ML-r2SCAN+rVV10 gives SiTeO(1 1 0) (I2_12_12_1) an IP of 5.63 eV. ML-r2SCAN predicts that Ra3CaO4(0 0 1) (C2/m) has an IP of 2.82 eV. ML-r2SCAN gives B25C6N25(1 5 0) (Imm2) an IP of 5.29 eV. ML-r2SCAN predicts that Li2MnSnSe4(1 0 0) (Pc) has an IP of 5.96 eV. ML-r2SCAN gives LiCu3AlSbO6(2 0 -1) (C2) an IP of 4.82 eV. ML-r2SCAN+rVV10 gives ThH2Se(1 1 5) (P4mm) an IP of 5.20 eV. ML-r2SCAN predicts that the (11-1) surface of LiY2(CN2)2F3 (C2/c) has an IP of 6.11 eV. ML-r2SCAN predicts that Mn2PbWO6(1 1 -2) (C2/m) has an IP of 5.01 eV. ML-r2SCAN gives KLiAs2O6(1 0 0) (P-1) an IP of 6.29 eV. ML-r2SCAN predicts that Mg6Te5S(10-10) (P31m) has an IP of 6.13 eV. ML-r2SCAN+U predicts that Hf2MnO5(3 1 0) (C2/c) has an IP of 5.44 eV. ML-r2SCAN+rVV10 gives MnAlSbSe(11-20) (R3m) an IP of 5.17 eV.